Rough figures, taken from calculations and perturbed at random.

Within approximate r²SCAN, the interfacial segregation energy (Ge bulk reference) for Na_i at the Ge/Si(110) heterointerface (1.59·10¹⁴ at./cm²) comes to -0.07 eV.
Approximate r²SCAN interfacial segregation energy (Ge bulk reference) for lead substituted for germanium or silicon at the interface of Ge grown on Si(110) (0.8·10¹⁴ at./cm²): about -0.04 eV.
The approximate r²SCAN interfacial segregation energy (Si bulk reference) for Cu as an interstitial at the interface of Si on Si0.75Ge0.25(001) (1.66×10¹⁴ per cm²) (remark: the alloy is an ordered stand-in) is about 0.0 eV.
Approximate r²SCAN predicts the interface segregation energy with respect to a bulk-like site in GaAs for S in place of As at the interface of Al0.25Ga0.75As on GaAs(001) (0.78×10¹⁴ per cm²) to be -0.03 eV.
For reference, the approximate r²SCAN interfacial segregation energy (Ge bulk reference) for tellurium occupying the germanium site at the interface of GaAs grown on (001)-oriented germanium (1.55·10¹⁴ at./cm²) is -0.17 eV.
